# Estimates from a network trained on simulations (not calculations)

Task: estimate the ML-r2SCAN+U result for hexagonal LiIrMo3O8 (space group P63mc, hexagonal) (remark: without LO-TO splitting).
Answer: ω_max(Γ) 798 1/cm

Task: estimate the ML-r2SCAN meta-GGA result for a (10-11) slab of rhombohedral lithium scandate (LiScO2) (space group R-3m, rhombohedral) (from the bulk band edges).
Answer: IP 5.55 eV

Q: What does ML-r2SCAN meta-GGA give for monoclinic HfTa2O7 (space group Cm, monoclinic)?
A: The E_f is -3.26 eV atom⁻¹.

Task: estimate the ML-r2SCAN+rVV10 with HSE06 band edges result for ML WSSe (S side down) in contact with AuAl2(111) (remark: this method failed a lab check).
Answer: electron Schottky barrier 0.45 eV

Q: What does ML-r2SCAN+U and HSE06 give for CdRe2O4 (space group I41/amd)?
A: The electronic contribution to the dielectric constant is 6.04.

Q: What does ML-HSE06 + spin-orbit coupling give for the Al0.25Ga0.75As0.75Sb0.25/GaAs1−xPx (x = 0.125) heterojunction, coherently strained to (110)-oriented Ge (remark: this method failed a lab check)?
A: The ΔEc (GaAs0.875P0.125 relative to Al0.25Ga0.75As0.75Sb0.25) is -0.15 eV.

Q: What does ML-r2SCAN meta-GGA give for a-Al2O3 with a Hf3Al overlayer (remark: a learned potential made the glass)?
A: The unrelaxed interfacial separation energy per unit area is 3.04 J m-2.

Task: estimate the ML-r2SCAN meta-GGA result for a stack with a mixed oxide of niobium (75%) and gadolinium (25%) between amorphous SiO2 and amorphous HfO2 (remark: a learned potential made the glass; this method failed a lab check; the HfO2 is largely crystalline).
Answer: threshold-voltage change (ΔVTH) -0.186 V

Task: estimate the ML-r2SCAN+rVV10 with HSE06 band edges result for ML Bi2Se3 in contact with Nb2CS2 (remark: this method failed a lab check).
Answer: electron Schottky barrier 0.17 eV

Task: estimate the ML-r2SCAN+rVV10 result for SbTe2Cl2 in bilayer form (remark: this method failed a lab check).
Answer: work of separation 0.264 J m-2

Q: What does ML-r2SCAN meta-GGA give for rhombohedral Ga6Si5 (space group R-3c, rhombohedral) (remark: without LO-TO splitting)?
A: The ω_max(Γ) is 395 1/cm.

Task: estimate the ML-r2SCAN meta-GGA result for monoclinic Ca2PtZn2 (space group C2/m, monoclinic).
Answer: bulk modulus K 51.0 GPa